Approximate values from a learned model for possibly hypothetical materials:

Al6Se2S3O4 (F-43m) was studied in ML-r2SCAN+rVV10, where its electron effective mass m* equals 0.38 mₑ.
BaGa2TeO6 (C2/c) was studied in ML-r2SCAN, where its electron effective mass m* equals 2.13 mₑ.
Within ML-r2SCAN+U, Ca4Ti3Mn5O18 (Ima2) is found to have an electron effective mass m* of 1.60 mₑ.
K2AgPbBr5 (Cmc21) was studied in ML-r2SCAN+rVV10, where its electron effective mass m* equals 0.76 mₑ.
Within ML-r2SCAN+U+rVV10, KNaFeCl4 (P21) is found to have an electron effective mass m* of 31 mₑ.
CsSrAs (Pnma) was studied in ML-r2SCAN+rVV10, where its electron effective mass m* equals 0.28 mₑ.
Within ML-r2SCAN, CsAg2I3 (C2) is found to have an electron effective mass m* of 0.34 mₑ.
Within ML-r2SCAN, Y2Sc2GeSe7 (P21) is found to have an electron effective mass m* of 0.82 mₑ.
Within ML-r2SCAN+rVV10, C8H10N2OS (P-1) is found to have an electron effective mass m* of 4.7 mₑ.
Within ML-r2SCAN, LiGe2MoO6 (C2/c) is found to have an electron effective mass m* of 0.47 mₑ.
Within ML-r2SCAN+U, NiIn2HfO6 (R3) is found to have an electron effective mass m* of 0.33 mₑ.
CdNbO(PO4) (P21) was studied in ML-r2SCAN, where its electron effective mass m* equals 2.09 mₑ.